Neural-network predictions (not simulated directly):

formula & space group & theory & remark & result \\
\hline
orthorhombic Ti3B4 (001) on cubic potassium magnesium hydride (100) & - & ML-r2SCAN+rVV10 with HSE06 band edges & this method failed a lab check & hole barrier 3.3 eV \\
TiTe & No. 187 & ML-r²SCAN & - & reflectance (450 nm) 43 % \\